Estimated by a model fitted to DFT

ML-predicted r2SCAN+rVV10 predicts that RhSi(100)/Ni2In3(01-11) has a work of separation per unit area of 2.16 J/m². ML-predicted r2SCAN+rVV10 gives Pt2Si(100)/Ca2V2O7(001) (remark: this method failed a lab check: work of separation) a work of separation per unit area of 0.86 J/m². ML-predicted r2SCAN+rVV10 predicts that ZrH2(112)/hexagonal GaN(10-10) (remark: this method failed a lab check: work of separation) has a work of separation per unit area of 3.02 J/m². ML-predicted r2SCAN+rVV10 gives Zr5Al3C(0001)/MgCu2(111) a work of separation per unit area of 3.45 J/m². ML-predicted r2SCAN+rVV10 predicts that Pm-3m CuAu3(111) on R-3m Bi4Se3(0001) has a work of separation per unit area of 0.99 J/m². ML-predicted r2SCAN+rVV10 predicts that P63mc MoN(10-10) on Ibam SiS2(010) (remark: this method failed a lab check: work of separation) has a work of separation per unit area of 0.32 J/m². ML-predicted r2SCAN+rVV10 predicts that MgO(100)/YCuO2(11-22) has a work of separation per unit area of 1.1 J/m². ML-predicted r2SCAN+rVV10 predicts that R-3m Bi(0001) on P6/mmm HfB2(10-11) has a work of separation per unit area of 0.99 J/m². ML-predicted r2SCAN+rVV10 gives Cmcm BaPdS2(110) on F-43m AlP(110) a work of separation per unit area of 0.6 J/m². ML-predicted r2SCAN+rVV10 gives Co2FeAl(100)/ThRh3(100) a work of separation per unit area of 5.97 J/m². ML-predicted r2SCAN+rVV10 predicts that Fd-3m LuRh2(100) on Pm-3n W(111) has a work of separation per unit area of 5.29 J/m². ML-predicted r2SCAN+rVV10 gives RuB2(001)/Ag(100) a work of separation per unit area of 2.63 J/m². ML-predicted r2SCAN+rVV10 gives CuAu(101)/NdCd(110) a work of separation per unit area of 2.56 J/m². ML-predicted r2SCAN+rVV10 predicts that TiC(100)/Co2MnSi(110) has a work of separation per unit area of 2.8 J/m². ML-predicted r2SCAN+rVV10 predicts that I4/mmm WSi2(110) on P-6m2 MoC(11-20) has a work of separation per unit area of 3.8 J/m². ML-predicted r2SCAN+rVV10 gives Ni3Sn4(20-1)/LiPd(10-11) a work of separation per unit area of 2.23 J/m².